# A fitted model's guesses for materials that may not exist

We ran ML-r2SCAN with HSE06's shift on amorphous (SiO2)0.56(TiO2)0.44 (remark: a learned potential made the glass; this method failed a lab check) and found that its predicted E_g (Tauc) is 4.6 eV.
When rhombohedral Ca2AsI(0001) covered by cubic ZrRu(100) is calculated with ML-r2SCAN+rVV10 (remark: this method failed a lab check), the ideal work of separation (W_sep) is 0.9 J m-2.
We ran ML-r²SCAN on the (10-10) surface of Rb3Hf5Tl2S10 [P321] and found that its specific surface energy is 0.5 J m-2.
When the Sc-Zr-Co-Pt compound ScZrCoPt [#216] is calculated with ML-r²SCAN, the modulus of rigidity is 61 GPa.
We ran ML-r2SCAN with HSE06's shift on amorphous (ZrO2)0.647(La2O3)0.156(TiO2)0.197 (remark: a learned potential made the glass; this method failed a lab check) and found that its predicted E_g (Tauc) is 4.6 eV.
We ran ML-r2SCAN+rVV10 on the (10-4) facet of rubidium thallium selenide RbTlSe3 [#14] and found that its ionization potential is 4.4 eV.
When Ba3La3S8I4 [C2/m] is calculated with ML-r2SCAN+rVV10, the K_0 is 30 GPa.
When the Zr-Ni-Sn compound ZrNi2Sn2 [#129] is calculated with ML-r²SCAN, the predicted bandgap energy is 0.0 eV.
We ran ML-r2SCAN on a learned potential's paths on interstitial O diffusion in strontium tin oxide Sr3Sn2O7 [#63] (path: the easiest) and found that its activation energy for migration is 1.3 eV.
We ran an ML model of a learned potential on amorphous (MgO)0.56(SiO2)0.44 and found that its mass per unit volume is 2.7 g/cm3.
When NiGeO3 [#161] is calculated with ML-r2SCAN+U, the electron effective mass is 0.3 mₑ.
When a film of cubic BeSe(110) on cubic BAs(110) is calculated with ML-r2SCAN+rVV10 with HSE06 band edges, the valence band lineup (BeSe measured from BAs) is -1.6 eV.